Machine-learning estimates, not calculations

A Ga_Al-Cr_i pair in wurtzite aluminum nitride was studied in surrogate HSE06 (remark: shallow levels aren't counted), where its (-/0) CTL above the VBM equals 5.28 eV.

Br on N's site next to Si on N's site in β-Si3N4 (space group P63/m) was studied in surrogate HSE06 (remark: shallow levels aren't counted), where its (-/+) CTL above the VBM equals 3.83 eV.

An In_Hf-Mn_i pair in monoclinic hafnium oxide (space group #14) was studied in ML-predicted HSE06, where its binding energy (> 0 is attractive) for neutral defects equals 3.38 eV.

Within ML-estimated r2SCAN, Ta migration by the interstitial mechanism in HfSiO4 (space group I41/amd) (zircon-type, charge +3) is found to have a migration barrier of 0.61 eV.

A H_i-Ni_i pair in diamond cubic silicon was studied in ML-HSE06, where its binding energy (> 0 is attractive) for H_i[+] + Ni_i[0] → (H_i–Ni_i)[+] equals 0.26 eV.

A Mo_La-H_i pair in rhombohedral lanthanum aluminate was studied in estimated HSE06 (remark: shallow levels aren't counted), where its (-/+) CTL above the VBM equals 3.9 eV.

A F_O-Na_i pair in alpha-quartz silica was studied in estimated HSE06 (remark: shallow levels aren't counted), where its (2-/0) CTL above the VBM equals 7.59 eV.

Within ML-predicted HSE06, Zn on Si's site next to interstitial C in 4H-SiC (space group P63mc) is found to have a binding energy (> 0 is attractive) for n-type limit, EF = Ec of -0.12 eV.

Within ML-predicted HSE06, a Ga_S-O_i pair in molybdenite (molybdenum disulfide) (space group #194) is found to have a binding energy (> 0 is attractive) for n-type limit, EF = Ec of 0.26 eV.

Within surrogate HSE06, a Sc_Mg-H_i pair in rock-salt magnesium oxide (remark: shallow levels aren't counted) is found to have a (0/2+) CTL below the CBM of 2.48 eV.

Within estimated HSE06, a C_O-Ca_Sn pair in tetragonal rutile tin dioxide (remark: shallow levels aren't counted) is found to have a (2+/4+) CTL above the VBM of 1.58 eV.

A K_Ga-F_i pair in wurtzite gallium nitride was studied in ML-HSE06, where its binding energy (> 0 is attractive) for K_Ga[2-] + F_i[-] → (K_Ga–F_i)[3-] equals -0.09 eV.

Within ML-estimated HSE06, a Cd_Ge-Hf_Ge pair in hexagonal germanium dioxide (remark: shallow levels aren't counted) is found to have a (-/0) CTL above the VBM of 2.05 eV.

A B_Sc-Ta_Sc pair in bixbyite scandium oxide was studied in estimated HSE06, where its binding energy (> 0 is attractive) for B_Sc[-] + Ta_Sc[0] → (B_Sc–Ta_Sc)[-] equals 0.92 eV.

Within ML-estimated HSE06, a C_O-Sn_Y pair in cubic yttrium oxide is found to have a binding energy (> 0 is attractive) for n-type limit, EF = Ec of -0.11 eV.

Within ML-estimated HSE06, La on Ca's site next to Ti on Ca's site in CaF2 (space group Fm-3m) is found to have a binding energy (> 0 is attractive) for La_Ca[+] + Ti_Ca[2+] → (La_Ca–Ti_Ca)[3+] of -0.46 eV.

Ag on Ti's site next to Ga on Ti's site in rutile TiO2 (space group P42/mnm) was studied in ML-predicted HSE06 (remark: shallow levels aren't counted), where its (-/0) CTL above the VBM equals 0.47 eV.

A Va_In-O_i pair in bixbyite indium oxide was studied in ML-predicted HSE06 (remark: shallow levels aren't counted), where its (3-/-) CTL above the VBM equals 2.53 eV.

A Fe_Al-Va_O pair in sapphire (alumina) was studied in ML-estimated HSE06, where its binding energy (> 0 is attractive) for Fe_Al[2-] + Va_O[0] → (Fe_Al–Va_O)[2-] equals 1.64 eV.

Within estimated r2SCAN, C_i diffusion in ZnO (zinc oxide) (space group #186) (wurtzite, charge state -2) is found to have a migration barrier of 1.41 eV.

Interstitial vanadium diffusion in GaAs (gallium arsenide) (space group #216) (zinc-blende, charge state +1) was studied in surrogate r2SCAN, where its migration barrier equals 0.97 eV.

An Ag_Zr-P_Zr pair in monoclinic zirconia was studied in ML-predicted HSE06, where its binding energy (> 0 is attractive) for Ag_Zr[-] + P_Zr[+] → (Ag_Zr–P_Zr)[0] equals 1.09 eV.

Cd_i diffusion in BN (boron nitride) (space group #216) (zinc-blende, charge state 0) was studied in ML-HSE06, where its migration barrier equals 1.08 eV.

Within estimated HSE06, an Al_Sr-Mn_i pair in tetragonal strontium titanate (space group #140) is found to have a binding energy (> 0 is attractive) for Al_Sr[+] + Mn_i[4+] → (Al_Sr–Mn_i)[5+] of 0.77 eV.